Estimates from a network trained on simulations (not first-principles results):

Compound & Symmetry & Theory & Estimated bandgap [eV] \\
\hline
AcYTeO₂ & Cmcm & ML-HSE & 2.35 \\
Cs₂Li₂Cu₂S₃ & I4̄m2 & ML-HSE06+D3 & 2.65 \\
Fr₂TlInF₆ & Fm3̄m & ML-HSE & 5.43 \\
Li2CdSiW3Se13 & P1 & ML-GW (G0W0@r2SCAN) & 2.06 \\
(O₂)PuF₆ & Pccn & ML-HSE & 3.25 \\
AlAg(SO₄)₂ & P1̄ & ML-HSE & 5.52 \\
Al2SnSe4 & Fddd & ML-HSE & 2.31 \\
CaTiSiO5 & C2/c & ML-PBE0 & 5.54 \\
K2Ni2Mo3O12 & P21/c & ML-HSE & 4.69 \\
PuPH & P-6m2 & ML-HSE06 with spin-orbit coupling & 0.13 \\
Gd₃Lu₁₃O₂₄ & C2 & ML-HSE & 5.32 \\
rubidium aluminate & P6₃/mmc & ML-G0W0 with spin-orbit coupling & 6.20 \\
Y₂Th₂BeZnN₆ & P2₁/m & ML-HSE & 1.76 \\
Sc₁₅Bi₃₂CoO₇₂ & P3 & ML-HSE & 2.93 \\
K₃W(SO₄)₂ & P3̄m1 & ML-HSE & 3.32 \\
HfSiAgF10 & Cccm & ML-DD-r2SCANH & 5.43 \\
(NH4)2PdCl6 & P6322 & ML-HSE & 2.31 \\
TlAu2InTe4 & I222 & ML-GW (G0W0@r2SCAN) & 1.17 \\
Mg₄₅Zn₃C₂₅Se₂ & F4̄3m & ML-HSE & 0.07 \\
Ag₃TaO₄ & P4̄3n & an ML model of an optimally tuned hybrid with spin-orbit coupling & 2.63 \\
Mg4V5Zn2FeO16 & Pc & ML-HSE & 2.01 \\
Li3TaTe3Se & Pmn21 & an ML model of an optimally tuned hybrid with spin-orbit coupling & 3.01 \\
Ba₂Sr₄Sc₃Mn₃Au₁₀S₅ & Cmc2₁ & ML-HSE & 0.00 \\
La₄SnTe₂Se & P3̄ & ML-HSE & 0.00 \\